Output of a DFT surrogate for known or invented materials (not first-principles results).

* CoGa(110) contact to Te(10-10): ML-r2SCAN+rVV10 with HSE06 band edges (remark: this method failed a lab check) n-type barrier height 0.26 eV